Estimates, from a fitted model

material=P2MgSn, property=ML-estimated band gap, value=1.96 eV
Similarly, the ML-estimated thermal conductivity k of Tl3AgS2 (P21/c) is 0.77 W/m·K.
The ML-estimated thermal conductivity of TaNiSn is on the order of 8.3 W/(m K).
The room-temperature ML-estimated formation enthalpy of Zr2Ge (I4/mcm, no. 140) is -0.92 eV per atom.